Estimated by a model fitted to DFT

ordered Hf0.5Zr0.5O2 (space group No. 7), La–Co defect pair (La_Zr–Co_i), alloy with ordered site occupancy | surrogate HSE (remark: shallow levels aren't counted) | ε(+1/0) − Ev: 2.87 eV
cubic Y2O3 (space group Ia-3), Ti on Y's site next to interstitial F | ML-predicted HSE (remark: shallow levels aren't counted) | ε(−1/−2) − Ev: 5.28 eV
alpha-Al2O3 (space group R-3c), B on Al's site next to Si on Al's site | ML-estimated HSE | association energy (energy cost of separating the pair) for Fermi energy at the conduction band edge: 0.68 eV
wurtzite GaN, vacancy-mediated Cd diffusion on the Ga sublattice, -3 charge state | surrogate r²SCAN | migration barrier: 2.14 eV